Machine-learning estimates, not calculations

surrogate HSE06 run on monoclinic zirconia, pair made of a boron-for-zirconium substitution and a nickel interstitial defect (B_{Zr}–Ni_{i}) (remark: shallow levels aren't counted) finished: trap level E_t − E_v (−/2−) = 4.91 eV
ML-predicted r2SCAN run on Al2O3 in C2/m, Li migration by the vacancy mechanism, θ-phase, on Al's site, paired with a vacancy of Al, charge -5 finished: migration barrier = 2.21 eV
ML-HSE06 run on 4H-silicon carbide in P6_3mc, pair made of a boron-for-silicon substitution and a manganese interstitial defect (B_{Si}–Mn_{i}) (remark: shallow levels aren't counted) finished: trap level E_t − E_v (+/0) = 1.67 eV
estimated HSE06 run on beta-gallium oxide in C2/m, pair made of a carbon interstitial defect and a nickel interstitial defect (C_{i}–Ni_{i}) finished: association energy for (C_{i}–Ni_{i})^{0} formed from C_{i}^{0} + Ni_{i}^{0} (positive means attraction) = 0.74 eV
estimated HSE06 run on sinoite (disilicon dinitride oxide), pair made of a strontium-for-silicon substitution and a carbon interstitial defect (Sr_{Si}–C_{i}) finished: association energy for p-type limit, E_F = E_v (positive means attraction) = 0.8 eV
ML-estimated HSE06 run on zinc-blende Si0.5Ge0.5, pair made of an aluminum-for-germanium substitution and a rhenium-for-germanium substitution (Al_{Ge}–Re_{Ge}), alloy with ordered site occupancy finished: association energy for (Al_{Ge}–Re_{Ge})^{2+} formed from Al_{Ge}^{-} + Re_{Ge}^{3+} (positive means attraction) = 0.74 eV
ML-HSE06 run on anatase (titanium dioxide), pair made of a sulfur-for-oxygen substitution and a beryllium interstitial defect (S_{O}–Be_{i}) finished: association energy for (S_{O}–Be_{i})^{2+} formed from S_{O}^{0} + Be_{i}^{2+} (positive means attraction) = -0.01 eV
ML-predicted HSE06 run on wurtzite beryllium oxide in P6_3mc, pair made of a boron-for-beryllium substitution and a germanium-for-beryllium substitution (B_{Be}–Ge_{Be}) (remark: shallow levels aren't counted) finished: trap level E_t − E_v (3−/4−) = 9 eV
surrogate HSE06 run on α-quartz silica in P3_221, pair made of a carbon-for-oxygen substitution and an yttrium-for-silicon substitution (C_{O}–Y_{Si}) finished: association energy for (C_{O}–Y_{Si})^{3-} formed from C_{O}^{2-} + Y_{Si}^{-} (positive means attraction) = -1.16 eV
estimated HSE06 run on α-tin monoxide, pair made of a beryllium-for-tin substitution and a carbon-for-tin substitution (Be_{Sn}–C_{Sn}) finished: association energy for p-type limit, E_F = E_v (positive means attraction) = 0.64 eV
ML-predicted HSE06 run on ZnSe (zinc selenide), pair made of a lithium-for-zinc substitution and a lithium interstitial defect (Li_{Zn}–Li_{i}) finished: association energy for neutral pair from neutral constituents (positive means attraction) = 3.03 eV
ML-estimated HSE06 run on cubic ceria, pair made of an oxygen vacancy and a copper interstitial defect (V_{O}–Cu_{i}) finished: association energy for (V_{O}–Cu_{i})^{0} formed from V_{O}^{0} + Cu_{i}^{0} (positive means attraction) = 1.22 eV
ML-r2SCAN run on ZnTe in F-43m, Cu migration by the interstitial mechanism, zinc-blende, charge +2 finished: migration barrier = 0.37 eV
ML-predicted HSE06 run on bixbyite scandium oxide, pair made of a calcium-for-scandium substitution and a tin-for-scandium substitution (Ca_{Sc}–Sn_{Sc}) (remark: shallow levels aren't counted) finished: trap depth E_c − E_t (0/2−) = 1.11 eV
surrogate HSE06 run on monoclinic hafnium oxide, pair made of a carbon-for-oxygen substitution and a sodium-for-hafnium substitution (C_{O}–Na_{Hf}) (remark: shallow levels aren't counted) finished: trap level E_t − E_v (3+/+) = 2.38 eV
ML-estimated r2SCAN run on WS2 in P63/mmc, Ge migration by the interstitial mechanism, bulk 2H, charge 0 finished: migration barrier = 1.09 eV
ML-predicted r2SCAN run on zircon-type ZrSiO4, La_{i} diffusion, q = +3 finished: migration barrier = 1.58 eV
ML-predicted HSE06 run on AlN (aluminum nitride), pair made of a lithium-for-aluminum substitution and a nickel interstitial defect (Li_{Al}–Ni_{i}) finished: association energy for p-type limit, E_F = E_v (positive means attraction) = 1.05 eV
estimated HSE06 run on h-boron nitride in P6_3/mmc, pair made of a nitrogen-on-boron antisite and a titanium-for-boron substitution (N_{B}–Ti_{B}) (remark: shallow levels aren't counted) finished: trap level E_t − E_v (0/−) = 4.01 eV
ML-estimated r2SCAN run on InGaZnO4 in P2/m, vanadium migration by the interstitial mechanism, ordered crystalline, charge +4 finished: migration barrier = 1.55 eV
ML-estimated HSE06 run on InP (indium phosphide), pair made of a potassium-for-indium substitution and a nickel-for-indium substitution (K_{In}–Ni_{In}) (remark: shallow levels aren't counted) finished: trap level E_t − E_v (2−/3−) = 1.08 eV
estimated HSE06 run on zinc-blende ZnS in F-43m, Ga on Zn's site next to a vacancy of S (remark: shallow levels aren't counted) finished: trap level E_t − E_v (3+/+) = 0.82 eV
ML-estimated HSE06 run on GaN (gallium nitride), pair made of a tantalum-for-gallium substitution and interstitial gallium (Ta_{Ga}–Ga_{i}) (remark: shallow levels aren't counted) finished: trap depth E_c − E_t (2+/+) = 1.08 eV
estimated HSE06 run on Ge (germanium), pair made of substitutional sulfur and a cobalt interstitial defect (S_{Ge}–Co_{i}) finished: association energy for p-type limit, E_F = E_v (positive means attraction) = -0.01 eV
ML-estimated HSE06 run on Cu2O in Pn-3m, As on Cu's site next to a vacancy of O finished: association energy for (As_{Cu}–V_{O})^{2+} formed from As_{Cu}^{2+} + V_{O}^{0} (positive means attraction) = 0.4 eV
ML-r2SCAN run on Si (silicon), gallium–vacancy pair moving on the silicon sublattice, q = +1 finished: migration barrier = 1.66 eV
surrogate HSE06 run on β-silicon nitride, pair made of an aluminum-for-silicon substitution and a strontium-for-silicon substitution (Al_{Si}–Sr_{Si}) finished: association energy for (Al_{Si}–Sr_{Si})^{-} formed from Al_{Si}^{-} + Sr_{Si}^{0} (positive means attraction) = 0.4 eV
surrogate HSE06 run on garnet YAG, Be_{i} diffusion, q = +2 finished: migration barrier = 0.9 eV
estimated HSE06 run on GaAs (gallium arsenide), pair made of a silicon-for-gallium substitution and a lithium interstitial defect (Si_{Ga}–Li_{i}) finished: association energy for neutral pair from neutral constituents (positive means attraction) = -0.13 eV
ML-HSE06 run on CuAu-type In0.5Ga0.5As, pair made of a fluorine-for-arsenic substitution and a hydrogen interstitial defect (F_{As}–H_{i}), alloy with ordered site occupancy finished: association energy for (F_{As}–H_{i})^{+} formed from F_{As}^{0} + H_{i}^{+} (positive means attraction) = 1.14 eV
ML-HSE06 run on ZnO (zinc oxide), pair made of an indium-for-zinc substitution and a vanadium interstitial defect (remark: shallow levels aren't counted) finished: trap level E_t − E_v (3+/2+) = 1.38 eV
ML-predicted HSE06 run on cubic yttrium oxide, pair made of a carbon-for-oxygen substitution and an indium-for-yttrium substitution (C_{O}–In_{Y}) (remark: shallow levels aren't counted) finished: trap level E_t − E_v (2+/+) = 3.15 eV